Output of a DFT surrogate for possibly hypothetical materials

We ran ML-r²SCAN+rVV10 with HSE06 band edges on P63/mmc WS2(0001) on Pnma GdGaO3(100) (remark: 4f levels left out) and found that its valence band lineup (film measured from the substrate) is 2.29 eV.
When rhombohedral NaYS<sub>2</sub>(10-14)/tetragonal PrOBr(001) is calculated with ML-r²SCAN+rVV10 with HSE06 band edges (remark: 4f levels left out), the valence band lineup (film measured from the substrate) is 1.90 eV.
We ran ML-r²SCAN+rVV10 with HSE06 band edges on P-4m2 Si3Ge(112) [diamond structure (110)] on Fd-3m La2Sn2O7(100) and found that its valence band lineup (film measured from the substrate) is 3.22 eV.
We ran ML-r²SCAN+rVV10 with HSE06 band edges on orthorhombic CaCl<sub>2</sub>(110)/orthorhombic BiInO<sub>3</sub>(110) and found that its valence band lineup (film measured from the substrate) is -1.06 eV.
When orthorhombic BaCO<sub>3</sub>(101)/trigonal SiO<sub>2</sub>(01-11) is calculated with ML-r²SCAN+rVV10 with HSE06 band edges, the valence band lineup (film measured from the substrate) is 1.58 eV.
When tetragonal Si<sub>3</sub>Ge(112) [diamond structure (110)]/orthorhombic GeSe(001) is calculated with ML-r²SCAN+rVV10 with HSE06 band edges, the valence band lineup (film measured from the substrate) is 0.16 eV.
When cubic Rb<sub>2</sub>O(111)/orthorhombic SiSe<sub>2</sub>(110) is calculated with ML-r²SCAN+rVV10 with HSE06 band edges, the valence band lineup (film measured from the substrate) is 1.88 eV.
When cubic ScNiBi(110)/trigonal Si<sub>3</sub>N<sub>4</sub>(10-10) is calculated with ML-r²SCAN+rVV10 with HSE06 band edges, the valence band lineup (film measured from the substrate) is 2.51 eV.